Estimated by a model fitted to DFT

estimated r2SCAN+rVV10 gives Ba(110)/VN(001) (rock salt type) (remark: this method has passed no lab check, and failed one on pairs that react) a separation work of 1.3 J/m2.